Estimated by a model fitted to DFT

wurtzite GaN [P63mc], nearest-neighbor pair of a Li_i interstitial and an O_N substitution
functional: ML-estimated HSE06
Fermi-level-dependent binding energy at mid-gap: -0.55 eV